Machine-learning estimates, not calculations

{"compound": "alpha-SnO", "space_group": "P4/nmm, No. 129", "system": "(F_i + Zr_Sn) complex", "method": "ML-estimated HSE06", "remark": "shallow levels aren't counted", "(0/+) thermodynamic transition level above the valence band edge [eV]": 0.13}
{"compound": "diamond cubic Si", "system": "(Te_Si + H_Si) complex", "method": "ML-estimated HSE06", "binding energy (positive means attraction) for (H_Si-Te_Si)[+] from H_Si[-] + Te_Si[2+] [eV]": 1.41}
{"compound": "alpha-GaN", "system": "(F_i + Sn_Ga) complex", "method": "surrogate HSE06", "binding energy (positive means attraction) for neutral defects [eV]": 3.14}
{"compound": "theta-Al2O3", "system": "(O_i + H_i) complex", "method": "ML-HSE06", "binding energy (positive means attraction) for neutral defects [eV]": 2.95}
{"compound": "2H-WS2", "space_group": "P6_3/mmc, No. 194", "system": "(P_W + C_W) complex", "method": "ML-predicted HSE06", "binding energy (positive means attraction) for (C_W-P_W)[0] from C_W[0] + P_W[0] [eV]": 0.26}
{"compound": "4H-SiC", "space_group": "P63mc", "system": "Cl on Si's site next to O on C's site", "method": "ML-estimated HSE06", "binding energy (positive means attraction) for (Cl_Si-O_C)[0] from Cl_Si[0] + O_C[0] [eV]": 3.61}
{"compound": "zinc-blende GaAs", "space_group": "F-43m", "system": "Cl on As's site next to Se on As's site", "method": "surrogate HSE06", "binding energy (positive means attraction) for neutral defects [eV]": 0.31}
{"compound": "monoclinic ZrO2", "space_group": "P21/c", "system": "I on O's site next to a vacancy of O", "method": "surrogate HSE06", "remark": "shallow levels aren't counted", "(-/0) thermodynamic transition level above the valence band edge [eV]": 4.7}
{"compound": "GaSb", "space_group": "F-43m", "system": "C migration by the interstitial mechanism, zinc-blende, charge +2", "method": "surrogate HSE06", "migration barrier [eV]": 0.88}
{"compound": "A-La2O3", "system": "(W_La + C_O) complex", "method": "ML-HSE06", "binding energy (positive means attraction) for (C_O-W_La)[3+] from C_O[2+] + W_La[+] [eV]": 1.88}
{"compound": "HfZrO4", "space_group": "Pc", "system": "Li on Hf's site next to Y on Hf's site, an ordered alloy", "method": "estimated HSE06", "binding energy (positive means attraction) for (Li_Hf-Y_Hf)[+] from Li_Hf[+] + Y_Hf[0] [eV]": 1.1}
{"compound": "α-quartz GeO2", "system": "(I_O + Al_Ge) complex", "method": "ML-HSE06", "binding energy (positive means attraction) for neutral defects [eV]": 4.88}
{"compound": "β-Ga2O3", "space_group": "C2/m", "system": "Y on Ga's site next to interstitial Fe", "method": "estimated HSE06", "binding energy (positive means attraction) for neutral defects [eV]": 0.18}
{"compound": "cubic AlAs", "system": "(V_As + F_As) complex", "method": "ML-predicted HSE06", "remark": "shallow levels aren't counted", "(0/+) thermodynamic transition level above the valence band edge [eV]": 1.29}
{"compound": "2H-WSe2", "system": "(Be_i + V_Se) complex", "method": "ML-HSE06", "binding energy (positive means attraction) for neutral defects [eV]": 2.21}
{"compound": "rutile SnO2", "space_group": "P4_2/mnm, No. 136", "system": "(V_Sn + C_O) complex", "method": "ML-estimated HSE06", "remark": "shallow levels aren't counted", "(0/2+) thermodynamic transition level above the valence band edge [eV]": 2.5}